Throughout this document, values are a machine-learned model's estimates of what the named functional would produce, not calculations or measurements. Some random noise has been added.

For reference, the surrogate r2SCAN+rVV10 impurity-modified work of separation for Ir(111) on antifluorite-type Na2O(111) with Al at 1.9 atoms per nm² where the two meet (remark: this method failed a lab check: a work of adhesion's change between two substrates) is about 1.8 J/m2.
Our surrogate r2SCAN+rVV10 estimate of the work of separation after relaxation for In(101) bonded to La2SiO5(-101) (X1 oxyorthosilicate structure) with 13.1 atoms of F per square nanometre in between (remark: this method failed a lab check: a work of adhesion's change between two substrates) is 1.0 J/m2.
Property: binding energy; system: the nearest-neighbour pair of the W_Ti substitutional defect and one Sb atom in place of a host O atom in tetragonal SrTiO3 (remark: all defects neutral); surrogate HSE06 value: about 0.32 eV.
For the interstitial trapping energy (energy before capture minus energy after, neutral charge states throughout) for one Sc atom in an interstitial position bound to the dopant-decorated vacancy N2V in silicon, the surrogate HSE06 value is 3.63 eV.
With surrogate r2SCAN, the segregation energy (dopant energy at the best interface site minus that inside the semiconductor) for one In atom in place of a host Ge atom at the interface that Ge(111) forms with TaGe2 (remark: an idealized interface) is -1.0 eV.
The surrogate HSE06 full dissociation energy (cost of separating the cluster into a vacancy and individual dopants, all neutral) for a single Se2V defect in Ge is 4.4 eV.
If surrogate r2SCAN+rVV10 is used for HfO2(111) (baddeleyite structure) covered first with O at a dose of 4.1e14 cm^-2 and then with Ir(111) (remark: this method failed a lab check: a work of adhesion's change between two substrates), the resulting relaxed separation work (lower of the values for leaving the impurity on the film or on the substrate) is about 1.14 J/m².
The predicted total binding energy (energy released on assembling the neutral cluster from isolated neutral defects) for the dopant-decorated vacancy In2Ga2V in Si, using surrogate HSE06, is about 5.82 eV.
Turning to the W(110)/niobium monoxide-type NbO(110) stack with F at 0.64 monolayer coverage between the layers (remark: not checked against measurements), the surrogate r2SCAN relaxed separation work (lower of the values for leaving the impurity on the film or on the substrate) amounts to 0.3 J/m2.
The predicted interfacial segregation energy for one Sb atom in place of a host Si atom in the interfacial region of PtZn/SiGe(110) (remark: an idealized interface), using surrogate r2SCAN, is about -1.09 eV.
Surrogate r2SCAN | Na(110) on ZrO2(210) (polar orthorhombic hafnia structure) with an amount of O equivalent to 0.33 ML where the two meet (remark: not checked against measurements) | work of separation (relaxed separated slabs minus the joined interface, per unit area, with the impurity on its preferred side) | 1.9 J/m2
The table lists the surrogate r2SCAN+rVV10 work of separation for the interface between Os(0001) and B-ended aluminium diboride-type NbB2(0001) containing 6.9e14 O atoms per square centimetre (remark: this method has passed no lab check, and failed one on pairs that react) as 1.4 J/m2.
